Estimates, from a fitted model

# ML-estimated coefficient of thermal conductivity [W/m·K]; ML-estimated average atomic volume [Å³]
LaGeTe3 0.66 32
Cs8SiS6 0.460 37
LuGaTeO6 5.9 11.9
AlTe 7.9 29
Sm6Ti2S7O6 1.60 17.9
Sc18Fe5Se6S4 2.15 19.0
AgPr(WS4)2 1.45 22
Al2NiFe3 32.4 12.2